Machine-learning estimates, not calculations

beta-Ga2O3 (C2/m), interstitial N atom and one Fe atom in place of a host Ga atom on neighbouring sites by estimated HSE06 -> binding energy (positive if they attract) (Fe_Ga(-1) + N_i(-1) → Fe_Ga–N_i(-2)) -0.1 eV
wurtzite GaN (P63mc), Ca_Ga-Te_N pair by estimated HSE06 -> energy lowering upon pairing, Ca_Ga(0) + Te_N(+2) → Ca_Ga–Te_N(+2) 1.34 eV
diamond cubic Si (Fd-3m), As on Si's site next to interstitial vanadium (V, which isn't a vacancy) by ML-estimated HSE06 hybrid DFT -> binding energy (positive if they attract) (As_Si(+1) + vanadium_i(+1) → As_Si–vanadium_i(+2)) -0.27 eV
monoclinic HfO2, first-neighbour pair formed by one Ba atom in place of a host Hf atom and La on the Hf sublattice by estimated HSE06 -> neutral binding energy 0.7 eV
crystalline InGaZnO4, with Ga and Zn ordered in rows, nearest-neighbour configuration of Fe substituting for Zn and one Be atom in place of a host In atom by ML-estimated HSE06 -> binding energy in the neutral charge state 1.86 eV
CuAu-I ordered InGaAs2, Cl substituting for As next to an As vacancy, an ordered alloy by ML-predicted HSE06 -> binding energy, neutral complex from neutral partners 0.32 eV
bixbyite In2O3, substitutional selenium on the oxygen sublattice beside fluorine replacing an oxygen atom by ML-estimated HSE06 -> complex binding energy for total charge +7 -1.49 eV
rhombohedral LaAlO3 (R-3c), first-neighbour pair formed by substitutional F on the O site and the Nb-on-Al substitution by estimated HSE06 -> binding energy of the +3 complex -0.32 eV
α-Al2O3 (R-3c), Ti on the Al site next to a Be_i interstitial by ML-predicted HSE06 -> binding energy evaluated at the valence band's top -0.82 eV
cubic BN, Mn on B's site next to Si on B's site by ML-predicted HSE06 -> energy gain upon Mn_B(+1) + Si_B(+1) → Mn_B–Si_B(+2) -0.58 eV
diamond-cubic Ge (Fd-3m), Be_Ge substitution paired with Bi substituting for Ge by ML-HSE06 -> binding energy (positive if they attract) (between neutral defects) 1.58 eV
bixbyite Y2O3, Ga_O-H_i pair by ML-estimated HSE06 -> binding energy of the +2 complex 0.8 eV
monoclinic ZrO2 (P21/c), La replacing a Zr atom next to a Ni_i interstitial by ML-estimated HSE06 -> charge-neutral pair binding energy 2.98 eV
SiGe, ordered as zinc blende (the real alloy is random), complex of arsenic in place of one silicon atom and a chromium interstitial by ML-HSE06 -> charge-conserving binding energy for As_Si(+1) + Cr_i(0) → As_Si–Cr_i(+1) 0.18 eV
3C-SiC, 1NN complex of the Sb_Si substitutional defect with the B_C substitutional defect by ML-estimated HSE06 -> binding energy of the complex formed via B_C(0) + Sb_Si(+1) → B_C–Sb_Si(+1) 0.61 eV
2H-WSe2, silicon in place of one selenium atom beside beryllium at a tungsten site by ML-predicted HSE06 -> binding energy (positive if they attract) (Be_W(-1) + Si_Se(-1) → Be_W–Si_Se(-2)) 0.65 eV
A-lanthanum(III) oxide, vanadium interstitial adjacent to a copper interstitial by ML-estimated HSE06 -> binding energy (positive if they attract) (Cu_i(+1) + vanadium_i(+2) → Cu_i–vanadium_i(+3)) 0.11 eV
α-quartz SiO2, Te_O substitutional defect as a nearest neighbour of Ba at a site normally held by Si by ML-estimated HSE06 -> binding energy of the -2 complex 1.41 eV
zinc-blende GaP (F-43m), substitutional Te on the P site and an extra Be atom between lattice sites on neighbouring sites by ML-HSE06 -> complex binding energy with E_F at mid-gap 0 eV
Si2N2O (Cmc21), P on Si's site next to interstitial K by ML-estimated HSE06 -> pair binding energy at total charge -2 2.19 eV
diamond (C), substitutional Cl on the C site next to Mg at a site normally held by C by surrogate HSE06 -> binding energy when E_F lies at mid-gap 5.42 eV
zinc-blende InP (F-43m), Ge_In substitution next to a P interstitial by ML-predicted HSE06 -> association energy for Ge_In(+1) + P_i(-1) → Ge_In–P_i(0) 1.03 eV
α-quartz GeO2, Cl occupying one O site immediately neighbouring Li at a site normally held by Ge by surrogate HSE06 -> binding energy of the -2 complex 3.4 eV
Hf0.5Zr0.5O2 in hafnia's polar orthorhombic form, with Hf and Zr in alternate (001) planes, Ba at a Zr site paired with Si substituting for Hf by ML-estimated HSE06 -> energy gain upon Ba_Zr(-2) + Si_Hf(0) → Ba_Zr–Si_Hf(-2) 1.14 eV